Surrogate-model predictions

When a single Li atom replacing Zn paired with the Sr-on-In substitution at nearest-neighbour distance in InGaZnO4 [P2/m] (an ordered alloy) is calculated with estimated HSE06, the binding energy (positive if they attract) (between neutral defects) is 0.41 eV.
When Nb on B's site next to Zn on B's site in BN [F-43m] is calculated with ML-estimated HSE06, the binding energy when E_F lies at mid-gap is 1.58 eV.
We ran ML-estimated HSE06 on Ca on In's site next to interstitial Na in CuAu-I ordered InGaAs2 [P-4m2] (an ordered alloy) and found that its pair binding energy (Ca_In(-1) + Na_i(+1) → Ca_In–Na_i(0)) is 0.39 eV.
We ran ML-estimated HSE06 on a nearest-neighbor pair of a Ni_i interstitial and Zr at a Ti site in rutile TiO2 [P42/mnm] and found that its binding energy (positive if they attract) (Zr_Ti(0) + Ni_i(+1) → Zr_Ti–Ni_i(+1)) is -0.04 eV.
When the first-neighbour pair formed by one Ga atom in place of a host O atom and one Sb atom in place of a host Al atom in θ-Al2O3 [C2/m] is calculated with estimated HSE06, the energy gain upon Ga_O(0) + Sb_Al(+2) → Ga_O–Sb_Al(+2) is 1.42 eV.
We ran ML-estimated HSE06 on the Ag_Si-Al_Si complex in 4H-SiC and found that its complex binding energy, Ag_Si(-3) + Al_Si(-1) → Ag_Si–Al_Si(-4) is -1.29 eV.
When the Bi_C-Cl_i pair in diamond is calculated with ML-predicted HSE06, the binding energy of the pair in charge state +2 is -0.58 eV.
When Se at a site normally held by N paired with one Si atom in place of a host N atom at nearest-neighbour distance in β-Si3N4 is calculated with ML-HSE06, the binding energy (positive if they attract) (Se_N(+1) + Si_N(+1) → Se_N–Si_N(+2)) is -0.38 eV.
We ran ML-predicted HSE06 on a complex of an empty Hf lattice site and W substituting for Hf at nearest-neighbour separation in HfZrO4 [Pc] (an ordered alloy) and found that its binding energy (attraction positive) for W_Hf(+1) + v_Hf(-4) → W_Hf–v_Hf(-3) is 1.03 eV.
We ran ML-estimated HSE06 on Ga on In's site next to a vacancy of O in bixbyite In2O3 and found that its binding energy at E_F = the host's own trapped hole's level is 0.36 eV.
When one C atom in an interstitial position adjacent to the Li interstitial in wurtzite GaN [P63mc] is calculated with ML-HSE06, the association energy for C_i(-1) + Li_i(+1) + e⁻ → C_i–Li_i(-1) is 1.34 eV.
We ran ML-HSE06 on the Hf_Al-Mn_Al pair in wurtzite AlN and found that its binding energy (positive if they attract) (between neutral defects) is 3.4 eV.
When P on O's site next to Ta on Sc's site in cubic Sc2O3 [Ia-3] is calculated with surrogate HSE06, the pair binding energy at total charge +7 is -1.77 eV.
When the first-neighbour pair formed by the Zr-on-Zn substitution and a single Zn interstitial in wurtzite ZnO is calculated with surrogate HSE06, the binding energy with pair and constituents neutral is -0.63 eV.
When a nearest-neighbor pair of an extra, interstitial N atom and Ca replacing a Si atom in α-quartz SiO2 is calculated with estimated HSE06, the pair binding energy at total charge +1 is 3 eV.
We ran surrogate HSE06 on a single F atom replacing S with one Cr atom in an interstitial position as its nearest neighbour in bulk 2H-MoS2 and found that its binding energy for all-neutral constituents is 1.07 eV.
We ran ML-predicted HSE06 on Hf substituting for Zr paired with a Cu interstitial in monoclinic ZrO2 and found that its neutral complex dissociation energy is 0.05 eV.
When the 1NN complex of the Ge interstitial with the Fe_i defect in germanium is calculated with ML-predicted HSE06, the charge-conserving binding energy for Fe_i(+1) + Ge_i(0) → Fe_i–Ge_i(+1) is 0.81 eV.
We ran ML-estimated HSE06 on the La_Ga-H_i pair in zinc-blende GaSb [F-43m] and found that its charge-neutral pair binding energy is 0.3 eV.
We ran surrogate HSE06 on Mo on Hf's site next to Ti on Hf's site in monoclinic HfO2 and found that its binding energy (positive if they attract) (between neutral defects) is 0.04 eV.
We ran ML-predicted HSE06 on As on N's site next to Sr on Si's site in orthorhombic Si2N2O and found that its charge-conserving binding energy for As_N(0) + Sr_Si(0) → As_N–Sr_Si(0) is 2.45 eV.
When a complex of an extra, interstitial chromium atom and a chromium interstitial in zinc-blende ZnS is calculated with ML-predicted HSE06, the neutral binding energy is 0.97 eV.
When a complex of Al substituting for Ga and Cd on the Ga site in zinc-blende GaAs [F-43m] is calculated with surrogate HSE06, the binding energy with pair and constituents neutral is 0.01 eV.
We ran ML-predicted HSE06 on the Be_i-C_i complex in zinc-blende CdTe and found that its binding energy of the neutral pair is 1.01 eV.
We ran ML-HSE06 on Ca occupying one Ge site as a nearest neighbour of N at an interstitial site in α-quartz GeO2 [P3121] and found that its binding energy of the -3 complex is -0.9 eV.
We ran estimated HSE06 on Pd on the Si site next to a Cu interstitial in silicon and found that its pair binding energy at total charge 0 is 0.87 eV.
We ran ML-HSE06 on the Se_O-Zn_Al pair in rhombohedral LaAlO3 and found that its binding energy for Se_O(+4) + Zn_Al(+1) → Se_O–Zn_Al(+5) is 1.1 eV.
When the Y_Si-V_Ge pair in SiGe, ordered as zinc blende (the real alloy is random) is calculated with ML-estimated HSE06, the binding energy, neutral complex from neutral partners is 2.3 eV.
We ran surrogate HSE06 on a complex of Si occupying one Sn site and the Li_i defect at nearest-neighbour separation in rutile SnO2 and found that its binding energy (positive if they attract) (Si_Sn(+1) + Li_i(+1) → Si_Sn–Li_i(+2)) is 0.03 eV.
We ran ML-HSE06 on In on W's site next to Sn on W's site in bulk 2H-WS2 and found that its neutral-state association energy is -0.05 eV.
When a complex of substitutional carbon on the lanthanum sublattice and an oxygen atom at an interstitial site in hexagonal La2O3 is calculated with ML-estimated HSE06, the energy gain upon C_La(+1) + O_i(-2) → C_La–O_i(-1) is 1.36 eV.
We ran ML-predicted HSE06 on substitutional Ga on the Sr site directly beside the Be_Ti substitutional defect in antiferrodistortive SrTiO3 and found that its reaction energy gain for Be_Ti(-2) + Ga_Sr(-1) → Be_Ti–Ga_Sr(-3) is 0.05 eV.